Estimated by a model fitted to DFT

estimated HSE06 hybrid DFT predicts that Si on C's site next to a vacancy of C in 4H-SiC in P63mc has a binding energy (positive if they attract) (Fermi level at the valence band's top) of 0.51 eV. estimated HSE06 hybrid DFT predicts that Be_In–F_P in zincblende indium(III) phosphide has a binding energy (positive if they attract) (Be_In(-1) + F_P(+2) → Be_In–F_P(+1)) of 1.13 eV. estimated HSE06 hybrid DFT predicts that C_i–Li_i in baddeleyite (zirconium dioxide) (remark: shallow levels aren't counted) has a transition level above valence band (+5/+2) of 2.66 eV. ML-HSE06 hybrid DFT gives F_O–Zr_Al in theta-aluminum oxide a binding energy (positive if they attract) (between neutral defects) of 1.72 eV. ML-estimated HSE06 hybrid DFT gives S_O–Y_Zr in ordered Hf0.5Zr0.5O2 in Pc, monoclinic (alloy with ordered site occupancy) (remark: shallow levels aren't counted) a transition level below conduction band (+3/+1) of 3.88 eV. ML-predicted HSE06 hybrid DFT predicts that Ca_Ga–Si_Ga in beta-gallium(III) oxide has a binding energy (positive if they attract) (Ca_Ga(-1) + Si_Ga(+1) → Ca_Ga–Si_Ga(0)) of 0.56 eV. surrogate HSE06 hybrid DFT predicts that C_O–Mn_Hf in monoclinic hafnia in P21/c, monoclinic has a binding energy (positive if they attract) (between neutral defects) of 3.71 eV. surrogate HSE06 hybrid DFT predicts that Mg on Ga's site next to Nb on Ga's site in zinc-blende GaP in F-43m (remark: shallow levels aren't counted) has a transition level above valence band (+1/0) of 0.89 eV.